{"formula": "Mo9 Si1(100) surface", "sg": "P4/n, #85", "xc": "ML-r2SCAN meta-GGA", "work function Φ [eV]": 4.19}